Compound, Method, Remark, Electron barrier [eV]
antiperovskite Ti3InN(111)/monoclinic B4C(010) stack, ML-r²SCAN+rVV10 with HSE06 band edges, this method failed a lab check, 2.19
"hexagonal Cd(0001)/cubic MgS(100) stack, fit 2", ML-r²SCAN+rVV10 with HSE06 band edges, this method failed a lab check, 1.47
Pm-3m LaZn(110) on Cc Cu2SiS3(010), ML-r²SCAN+rVV10 with HSE06 band edges, this method failed a lab check, 1.03
P42/mnm CrO2(100) on P63mc CdSe(10-10), ML-r²SCAN+rVV10 with HSE06 band edges, this method failed a lab check, 1.18
trigonal NiTe2(0001)/α-Zn2SiO4(21-31) stack, ML-r²SCAN+rVV10 with HSE06 band edges, this method failed a lab check, 2.26
monoclinic Pt5Se4(001)/monoclinic HfZrO4(10-2) [ferroelectric hafnia (210)] stack, ML-r²SCAN+rVV10 with HSE06 band edges, this method failed a lab check, 2.94
Im-3m Fe(110) on Pn-3m SiC2N4(111), ML-r²SCAN+rVV10 with HSE06 band edges, this method failed a lab check, 2.71
tetragonal NbP(001)/perovskite LaLuO3(100) stack, ML-r²SCAN+rVV10 with HSE06 band edges, this method failed a lab check, 2.37
1T-PtTe2(0001)/perovskite CaSnO3(001) stack, ML-r²SCAN+rVV10 with HSE06 band edges, this method failed a lab check, 1.21
hexagonal BaAg5(0001)/orthorhombic Sb2Se3(100) stack, ML-r²SCAN+rVV10 with HSE06 band edges, this method failed a lab check, 0.28
monoclinic HfTe3(001)/zinc-blende AlSb(110) stack, ML-r²SCAN+rVV10 with HSE06 band edges, this method failed a lab check, 1.25
cubic LaSe(100)/tetragonal InGaP2(001) [zincblende (100)] stack, ML-r²SCAN+rVV10 with HSE06 band edges, this method failed a lab check, 0.69
I4/m Ti5Se4(100) on P-43m Cu3NbS4(110), ML-r²SCAN+rVV10 with HSE06 band edges, this method failed a lab check, 0.95
hexagonal MgB2(0001)/tetragonal Ga2Te5(121) stack, ML-r²SCAN+rVV10 with HSE06 band edges, this method failed a lab check, 0.64
fcc Pt(100)/cubic CdTe(100) stack, ML-r²SCAN+rVV10 with HSE06 band edges, this method failed a lab check, 0.77
CsCl-type SmRh(110)/cubic CdSe(110) stack, ML-r²SCAN+rVV10 with HSE06 band edges, this method failed a lab check; 4f levels left out, -0.36
"fcc Cu(111)/cubic TiNiSn(110) stack, fit 2", ML-r²SCAN+rVV10 with HSE06 band edges, this method failed a lab check, 0.08
fcc Au(100)/monoclinic Nb2O5(111) stack, ML-r²SCAN+rVV10 with HSE06 band edges, this method failed a lab check, 0.79
δ-NbN(100)/trigonal La2O3(0001) stack, ML-r²SCAN+rVV10 with HSE06 band edges, this method failed a lab check, 1.30
P63/mmc Tc(10-10) on P-3m1 SnSe2(0001), ML-r²SCAN+rVV10 with HSE06 band edges, this method failed a lab check, 0.28
I4/mmm MoSi2(001) on P42/mnm SnO2(110), ML-r²SCAN+rVV10 with HSE06 band edges, this method failed a lab check, -0.33
hexagonal Zr5Ge3(10-10)/cubic antiperovskite Ca3PN(110) stack, ML-r²SCAN+rVV10 with HSE06 band edges, this method failed a lab check, 0.65
fcc Pb(100)/tetragonal WO3(001) stack, ML-r²SCAN+rVV10 with HSE06 band edges, this method failed a lab check, -0.55
P63/mmc Hf2S(0001) on I-42d CuBS2(110), ML-r²SCAN+rVV10 with HSE06 band edges, this method failed a lab check, 1.17